Task: estimate the ML-r²SCAN result for the aluminum–yttrium anti-site defect pair in orthorhombic YIrAl (space group Pnma, #62) (charge: 0).
Answer: energy to exchange two nearby atoms 2.0 eV

Task: estimate the ML-r²SCAN result for the carbon–tungsten anti-site defect pair in hexagonal W₂Be₂C₃ (space group P6₃/mmc, #194) (charge: 0).
Answer: energy to exchange two nearby atoms 12.3 eV

Task: estimate the ML-r2SCAN+U result for Mo and Mg on each other's sites in Mg3Mo2O9 (space group P21/m) (charge: 0).
Answer: energy to exchange two nearby atoms 4.2 eV

Task: estimate the ML-r²SCAN result for the gallium–scandium anti-site defect pair in cubic ScGa₃ (space group Pm-3m, #221) (charge: 0).
Answer: energy to exchange two nearby atoms 2.4 eV

Q: What does ML-r²SCAN give for the tellurium–lead anti-site defect pair in tetragonal YSc₃Te₃Pb (space group I4/mmm, #139) (charge: 0)?
A: The energy to exchange two nearby atoms is 0.1 eV.

Q: What does ML-r²SCAN give for the sulfur–zirconium anti-site defect pair in orthorhombic Zr₃S₄ (space group Cmmm, #65) (charge: 0)?
A: The energy to exchange two nearby atoms is 6.5 eV.

Q: What does ML-r²SCAN give for the carbon–tellurium anti-site defect pair in tetragonal Al₁₆C₈TeS₇ (space group I-4, #82) (charge: 0)?
A: The energy to exchange two nearby atoms is 2.2 eV.

Task: estimate the ML-r²SCAN result for the phosphorus–barium anti-site defect pair in tetragonal BaMnP (space group P4/nmm, #129) (charge: 0).
Answer: energy to exchange two nearby atoms 5.6 eV

Task: estimate the ML-r²SCAN result for the indium–titanium anti-site defect pair in triclinic Ti₉ZnIn₃ (space group P-1, #2) (charge: 0).
Answer: energy to exchange two nearby atoms 0.7 eV

Task: estimate the ML-r²SCAN result for the silicon–scandium anti-site defect pair in orthorhombic ScCo₂Si₃ (space group Amm2, #38) (charge: 0).
Answer: energy to exchange two nearby atoms 2.9 eV

Q: What does ML-r²SCAN give for As and Sc on each other's sites in As3ScAg8 (space group Pm-3m) (charge: 0)?
A: The energy to exchange two nearby atoms is 1.7 eV.

Task: estimate the ML-r2SCAN+rVV10 result for S and Hg on each other's sites in Ag2HgSiS4 (space group I-4) (charge: 0).
Answer: energy to exchange two nearby atoms 2.9 eV

Q: What does ML-r²SCAN give for the cesium–holmium anti-site defect pair in rhombohedral CsHo₂Te₃ (space group R3m, #160) (charge: 0)?
A: The energy to exchange two nearby atoms is 2.4 eV.

Task: estimate the ML-r²SCAN result for the calcium–tin anti-site defect pair in rhombohedral Ca₂Sn₇O₁₆ (space group R-3, #148) (charge: 0).
Answer: energy to exchange two nearby atoms 2.5 eV

Task: estimate the ML-r²SCAN result for the yttrium–barium anti-site defect pair in tetragonal YBaAsO (space group P4/nmm, #129) (charge: 0).
Answer: energy to exchange two nearby atoms 2.3 eV

Task: estimate the ML-r²SCAN result for the manganese–germanium anti-site defect pair in triclinic NaCoMnGeO₆ (space group P1, #1) (charge: 0).
Answer: energy to exchange two nearby atoms 0.2 eV